In place of calculations or measurements, all entries below give a machine-learned model's estimate of what the named method would yield. Some random noise has been added.

For substitutional Sb on the Si site at the Si(001) face beneath a layer of YZn (relaxed from COD 1541248) (remark: an idealized interface), ML-r2SCAN gives the interface segregation energy (lowest-energy interface site minus semiconductor bulk site) as -1.80 eV.
For the Ba(110)-on-Zr-ended aluminium diboride-type ZrB2(0001) interface carrying a sheet density of 2.9e14 S atoms per cm² (remark: not checked against measurements), the interfacial work of separation at the ML-r2SCAN level of theory is about 1.38 J/m2.
This section concerns Mo at an interstitial site next to interstitial Ru in litharge-type SnO, whose binding energy (drop in energy from two distant neutral defects to one neutral pair) in ML-HSE06 is about 1.0 eV.
Within the ML-HSE06 approximation, the pair dissociation energy (energy needed to split the neutral pair into isolated neutral defects) for the nearest-neighbour configuration of a single Au interstitial and substitutional F on the O site in anatase TiO2 takes the value 1.80 eV.
The short answer is that the ML-r2SCAN segregation energy for the Ge_Si substitutional defect at the buried interface of alpha-FeSi2-covered Si(001) (remark: an idealized interface) is 0.0 eV.
The work of separation obtained with ML-r2SCAN+rVV10 for the Ta(110)/corundum-type Al2O3(11-20) junction incorporating an amount of F equivalent to 0.40 ML (remark: this method failed a lab check: a work of adhesion's change between two substrates) is about 2.4 J/m².
In this work, the work of separation for an interface holding a sheet density of 6.3e14 Mn atoms per cm² between Al(111) and TiSi-ended Ti5Si3(0001) (Mn5Si3 structure) (remark: not checked against measurements) at the ML-r2SCAN level is about 3.01 J/m2.
